Approximate values from a learned model for real and hypothetical materials

Within ML-r²SCAN with HSE06 band edges, As on Nb's site in NbAsO5 [P21/c] (in the growth that favours it most) (remark: further charges may be stable) is found to have a midgap formation energy of 0.37 eV.
Within an ML model of the study of a defect (r²SCAN+rVV10, against HSE06's band edges), a Li interstitial defect (Li_i) in Pb1 Sn1 Te2 [R-3m, rhombohedral] (remark: further charges may be stable) is found to have an energy of formation of the defect with the Fermi energy at the gap centre, in the growth limit that favours it of 0.79 eV.
Within ML-r²SCAN with HSE06 band edges, substitutional N on the S site (N_S) in Ag2 Be1 S4 Ti1 [I-4, tetragonal] (at the allowed chemical potentials that minimize its formation energy) (remark: further charges may be stable) is found to have a midgap formation energy of 2.33 eV.
Within an ML model of the study of a defect (r²SCAN+rVV10, against HSE06's band edges), substitutional Mg on the Sc site (Mg_Sc) in Ba3 Bi3 Sc1 [Cmce, orthorhombic] (remark: further charges may be stable) is found to have an energy of formation of the defect with the Fermi energy at the gap centre, in the growth limit that favours it of 0.27 eV.
The Ga vacancy (V_Ga) in Ga2 S2 Se2 Zn1 [C2, monoclinic] (at the allowed chemical potentials that minimize its formation energy) was studied in ML-r²SCAN+rVV10 with HSE06 band edges (remark: further charges may be stable), where its midgap formation energy equals 2.46 eV.
Within an ML model of the study of a defect (r²SCAN+rVV10, against HSE06's band edges), substitutional Fe on the Al site (Fe_Al) in AlSCl7 (trichlorosulfonium tetrachloroaluminate) [Pc, monoclinic] (remark: further charges may be stable) is found to have an energy of formation of the defect with the Fermi energy at the gap centre, in the growth limit that favours it of 0.38 eV.
Within ML-r²SCAN+rVV10 with HSE06 band edges, substitutional La on the Hg site (La_Hg) in Cd1 Hg1 S1 Se1 [R3m, rhombohedral] (at the allowed chemical potentials that minimize its formation energy) (remark: further charges may be stable) is found to have a midgap formation energy of 1.18 eV.
Within ML-r²SCAN with HSE06 band edges, Sb on Se's site in NaPSe2 [Cc] (in the growth that favours it most) (remark: further charges may be stable) is found to have a midgap formation energy of 1.70 eV.
Within an ML model of the study of a defect (r²SCAN+rVV10, against HSE06's band edges), a H interstitial defect (H_i) in B1 Bi1 Cr1 P1 Te6 [P1, triclinic] (remark: further charges may be stable) is found to have an energy of formation of the defect with the Fermi energy at the gap centre, in the growth limit that favours it of 1.29 eV.
Interstitial H in ZnGa4As4S [R3m] (in the growth that favours it most) was studied in ML-r²SCAN with HSE06 band edges (remark: further charges may be stable), where its midgap formation energy equals 1.97 eV.
A Cl self-interstitial (Cl_i) in Cl6 Cs2 Na1 Sb1 [Fm-3m, cubic] (at the allowed chemical potentials that minimize its formation energy) was studied in ML-r²SCAN with HSE06 band edges (remark: further charges may be stable), where its midgap formation energy equals 1.02 eV.
Substitutional Er on the Ca site (Er_Ca) in Ca1 S4 Sc2 [Pnma, orthorhombic] (at the allowed chemical potentials that minimize its formation energy) was studied in ML-r²SCAN with HSE06 band edges (remark: further charges may be stable), where its midgap formation energy equals -0.69 eV.
Substitutional Al on the Zn site (Al_Zn) in Zn2P2O7 (dizinc pyrophosphate) [C2/m, monoclinic] (at the allowed chemical potentials that minimize its formation energy) was studied in ML-r²SCAN with HSE06 band edges (remark: further charges may be stable), where its midgap formation energy equals 0.13 eV.
Within ML-r²SCAN with HSE06 band edges, substitutional Pm on the Ga site (Pm_Ga) in As1 Cu2 Ga6 Sb3 Se4 [C2, monoclinic] (at the allowed chemical potentials that minimize its formation energy) (remark: further charges may be stable) is found to have a midgap formation energy of 2.11 eV.
Within an ML model of the study of a defect (r²SCAN, against HSE06's band edges), Nb on Ti's site in ZnInAlTiN4 [Pc] (remark: further charges may be stable) is found to have an energy of formation of the defect with the Fermi energy at the gap centre, in the growth limit that favours it of 0.22 eV.
Within ML-r²SCAN+rVV10 with HSE06 band edges, an Al-on-Mg antisite (Al_Mg) in Al1 As3 Mg1 Na4 [P21/c, monoclinic] (at the allowed chemical potentials that minimize its formation energy) (remark: further charges may be stable) is found to have a midgap formation energy of 0.25 eV.
Within ML-r²SCAN+rVV10 with HSE06 band edges, a Mg-on-Cd antisite (Mg_Cd) in Cd2 Mg1 Te3 [R-3, rhombohedral] (at the allowed chemical potentials that minimize its formation energy) (remark: further charges may be stable) is found to have a midgap formation energy of 0.01 eV.
Within ML-r²SCAN with HSE06 band edges, substitutional Cl on the Se site (Cl_Se) in Ag12 Au4 Se1 Te7 [R3, rhombohedral] (at the allowed chemical potentials that minimize its formation energy) (remark: further charges may be stable) is found to have a midgap formation energy of 0.91 eV.
Substitutional K on the Ba site (K_Ba) in Ba1 O17 Si5 Y4 [P21/m, monoclinic] (at the allowed chemical potentials that minimize its formation energy) was studied in ML-r²SCAN with HSE06 band edges (remark: further charges may be stable), where its midgap formation energy equals -0.60 eV.
Within ML-r²SCAN with HSE06 band edges, F vacancy in Sr2Mg3F10 [C2/m] (in the growth that favours it most) (remark: further charges may be stable) is found to have a midgap formation energy of -1.62 eV.
A Cr self-interstitial (Cr_i) in CrO3 (chromic anhydride) [P-1, triclinic] (at the allowed chemical potentials that minimize its formation energy) was studied in ML-r²SCAN with HSE06 band edges (remark: further charges may be stable), where its midgap formation energy equals 1.30 eV.
Within ML-r²SCAN with HSE06 band edges, substitutional I on the S site (I_S) in Ag2 B2 S3 Te1 [C2, monoclinic] (at the allowed chemical potentials that minimize its formation energy) (remark: further charges may be stable) is found to have a midgap formation energy of 2.78 eV.
Within ML-r²SCAN+rVV10 with HSE06 band edges, a Bi-on-Li antisite (Bi_Li) in Bi5 Li25 S2 Te3 [P1, triclinic] (at the allowed chemical potentials that minimize its formation energy) (remark: further charges may be stable) is found to have a midgap formation energy of 1.83 eV.
Within an ML model of the study of a defect (r²SCAN+rVV10, against HSE06's band edges), substitutional N on the Te site (N_Te) in Cd2 Se1 Te1 [P-4m2, tetragonal] (remark: further charges may be stable) is found to have an energy of formation of the defect with the Fermi energy at the gap centre, in the growth limit that favours it of 2.87 eV.
Within ML-r²SCAN with HSE06 band edges, the P vacancy (V_P) in CdP2 (cadmium diphosphide) [C2/c, monoclinic] (at the allowed chemical potentials that minimize its formation energy) (remark: further charges may be stable) is found to have a midgap formation energy of 1.77 eV.
Within ML-r²SCAN with HSE06 band edges, the Se vacancy (V_Se) in Ba3 Bi1 Sb1 Se3 [P63/mmc, hexagonal] (at the allowed chemical potentials that minimize its formation energy) (remark: further charges may be stable) is found to have a midgap formation energy of 1.19 eV.
Within ML-r²SCAN+rVV10 with HSE06 band edges, a H interstitial defect (H_i) in Bi1 In1 S3 [Pnma, orthorhombic] (at the allowed chemical potentials that minimize its formation energy) (remark: further charges may be stable) is found to have a midgap formation energy of 0.61 eV.
Within ML-r²SCAN with HSE06 band edges, a Li interstitial defect (Li_i) in Al1 O4 Rb1 Si1 [Pna21, orthorhombic] (at the allowed chemical potentials that minimize its formation energy) (remark: further charges may be stable) is found to have a midgap formation energy of -0.54 eV.
Within ML-r²SCAN with HSE06 band edges, a Be-on-Ca antisite (Be_Ca) in Be1 Ca1 O5 Pr2 [Pna21, orthorhombic] (at the allowed chemical potentials that minimize its formation energy) (remark: further charges may be stable) is found to have a midgap formation energy of 1.76 eV.
Within ML-r²SCAN with HSE06 band edges, F on O's site in Hf3SiO8 [I-42m] (in the growth that favours it most) (remark: further charges may be stable) is found to have a midgap formation energy of -0.74 eV.
Within an ML model of the study of a defect (r²SCAN, against HSE06's band edges), interstitial H in CaGa4Sb4Te [R3m] (remark: further charges may be stable) is found to have an energy of formation of the defect with the Fermi energy at the gap centre, in the growth limit that favours it of 1.57 eV.
Substitutional O on the Se site (O_Se) in Sb2Se3 (diantimony triselenide) [C2/m, monoclinic] (at the allowed chemical potentials that minimize its formation energy) was studied in ML-r²SCAN+rVV10 with HSE06 band edges (remark: further charges may be stable), where its midgap formation energy equals 0.73 eV.